(11-21) hexagonal Mg₃Pt₃Au₂B surface (space group P-62m) by an ML model of the study of adsorption in HSE06+D4 (starting from r2SCAN's structures) => ΔE_ads(NH₃) at the HSE06-D4 level -1.22 eV
LiMg2Ga (space group Fm-3m), (111) surface by ML-RPBE => adsorption energy of OH calculated with the RPBE functional -1.44 eV
YRh2Zn2 (space group P4/mbm), (201) surface by ML-RPBE => RPBE ΔE_ads(*H) -0.56 eV
(010) triclinic Au₂RuSe₃ surface (space group P1) by ML-RPBE => RPBE ΔE_ads(*O) 1.95 eV
(011) orthorhombic Ir₃Ge₄ surface (space group Pnma) by an ML model of the study of adsorption in HSE06 (starting from r2SCAN's structures) => Ead of S using HSE06 -0.72 eV
(41-50) rhombohedral Na₂AgGdBr₆ surface (space group R-3) by an ML model of the study of adsorption in HSE06 (starting from r2SCAN+rVV10's structures) => HSE06 adsorption energy of CO -0.32 eV
Sc7Fe3Si7 (space group P63/mmc), (11-21) surface by ML-DFT-r2SCAN => Ead of F using r²SCAN -3.05 eV
(0001) rhombohedral RbPbSe surface (space group R-3m) by ML-RPBE => adsorption energy of CO calculated with the RPBE functional -0.03 eV
(201) monoclinic MgZr₂Ta₃C₆ surface (space group C2/m) by ML-BEEF-vdW, on RPBE's structures => BEEF-vdW-computed energy of adsorption for OH -0.53 eV
(131) orthorhombic P₅Au surface (space group Cmmm) by an ML model of the study of adsorption in HSE06+D4 (starting from r2SCAN's structures) => H adsorption energy (HSE06+D4) -0.43 eV
(111) cubic RuAuZn₆ surface (space group Fm-3m) by ML-RPBE => RPBE ΔE_ads(*S) -0.94 eV
Ce2InGe2 (space group P4/mbm), (211) surface by ML-DFT-r2SCAN => r2SCAN-calculated adsorption energy E_ads for H₂O -0.88 eV